Estimated by a model fitted to DFT

Task: estimate the ML-predicted r2SCAN+rVV10 result for TiGa3(101) on top of Mo2C(010).
Answer: work of separation 4.22 J m-2

Task: estimate the ML-predicted r2SCAN+rVV10 result for Nb6C5(110) on top of OsAl2(001) (remark: this method failed a lab check: work of separation).
Answer: work of separation 3.04 J m-2

Task: estimate the ML-predicted r2SCAN+rVV10 result for P21/c SrNb2O6(010) on F-43m ZnSe(110).
Answer: work of separation 0.53 J m-2

Task: estimate the ML-predicted r2SCAN+rVV10 result for MgPd(100) on top of GaS(0001) (remark: this method failed a lab check: work of separation).
Answer: work of separation 1.02 J m-2

Q: What does ML-predicted r2SCAN+rVV10 give for GeAsSe(001) on top of wurtzite CuI(11-20)?
A: The work of separation is 0.19 J m-2.

Q: What does ML-predicted r2SCAN+rVV10 give for Rh(111) on In2O3(11−20) (corundum structure) (remark: this method failed a lab check: a work of adhesion's change between two substrates)?
A: The work of separation is 1.81 J m-2.

Q: What does ML-predicted r2SCAN+rVV10 give for I41md TaAs(103) on Fm-3m ZrO2(110) (remark: this method failed a lab check: work of separation)?
A: The work of separation is 1.21 J m-2.

Q: What does ML-predicted r2SCAN+rVV10 give for VB(010) on top of cubic La(100)?
A: The work of separation is 2.95 J m-2.